A fitted model's guesses for real and hypothetical materials.

ML-r²SCAN+rVV10 gives ThSnN (P4/nmm) a bulk modulus of 77 GPa. ML-r2SCAN meta-GGA predicts that Al and Ga on each other's sites in Nb4Ga5Al (P4/m) (charge: 0) has an energy to exchange two nearby atoms of 0.06 eV.